These calculated values have been blurred a little, so none is exact

## Hf0.5Zr0.5O2 in hafnia's polar orthorhombic form, with Hf and Zr in alternate (001) planes, F on O's site next to Sr on Hf's site
approximate HSE06 results
remark: the host may rearrange around F_O–Sr_Hf(+1)
energy lowering upon pairing, F_O(+1) + Sr_Hf(0) → F_O–Sr_Hf(+1): 0.43 eV

## monoclinic ZrO2, Ca on Zr's site next to Mg on Zr's site
approximate HSE06 results
remark: the host may rearrange around Ca_Zr–Mg_Zr(0); the host may rearrange around Ca_Zr(0)
stabilization energy of the pair in Ca_Zr(0) + Mg_Zr(0) → Ca_Zr–Mg_Zr(0): 1.17 eV

## 3C-SiC, diffusing Hf interstitials carrying total charge +4
approximate HSE06 results
migration enthalpy (in all three dimensions): 2.39 eV

## α-Al2O3, C interstitial, q = -2
approximate r2SCAN results
migration energy (in all three dimensions): 2.28 eV

## wurtzite GaN, nearest-neighbour configuration of the Li_i defect and a single Li atom replacing Ga
approximate HSE06 results
E_B (neutral): 3.39 eV

## wurtzite AlN, nearest-neighbor pair of a vacancy on the aluminum site and oxygen substituting for nitrogen
approximate HSE06 results
remark: v_Al can rearrange into a lower defect
binding energy (positive if they attract) (between neutral defects): 5.24 eV

## β-Ga2O3, complex of In substituting for Ga and Mg on the Ga site
approximate HSE06 results
thermodynamic charge transition level (+1/0) from the valence band: 0.3 eV

## baddeleyite-type HfO2, interstitial H next to interstitial N
approximate HSE06 results
remark: H_i–N_i can rearrange into a lower defect; N_i can rearrange into a lower defect
charge-conserving binding energy for H_i(+1) + N_i(+1) → H_i–N_i(+2): 0.43 eV

## Si [Fd-3m], interstitial Fe in the +1 charge state, diamond-cubic, unpaired electrons: 3
approximate r2SCAN results
remark: The lowest form's or the saddle's largest moves, in the smaller cell and then in HSE06, add up to over 0.8 Å, so HSE06's value is less sure
kinetic barrier to long-range diffusion (in all three dimensions): 0.68 eV

## rutile GeO2 [P42/mnm], complex of the H interstitial and an interstitial H atom at nearest-neighbour separation
approximate HSE06 results
binding energy (positive if they attract) (Fermi level at the conduction band's bottom): -0.23 eV